Estimates, from a fitted model

Table. ML-estimated c lattice parameter [Å].
Sr5Fe2N4 [P4/ncc], 8.39
CuIn2Se4 [P-3m1], 11.18
Rb0.465K0.465Mo3Se3 [P63/m], 5.67
RbTbF4 [P-6], 6.53
YAgCl4 [I41/a], 14.01
PbRu0.1Zr0.9O3 [P4mm], 5.77
RbSb(AsO4)2 [R-3], 14.56
Ca3Ni2(BrO2)2 [I4/mmm], 17.95
Ba3CuPtO6 [R-3c], 11.29
K2Sn0.94Ba0.06H6B12 [P-3], 11.04
Sr3ErRu2O9 [P63/mmc], 13.25
MgSiAg2GeSe6 [I4/mcm], 12.64
NdAgTe2 [P-421m], 5.58
RbGaSe2 [R-3m], 10.50
TmAl3Co4O12 [R32], 12.04
Sm4Ge2S3O7 [I41/amd], 9.81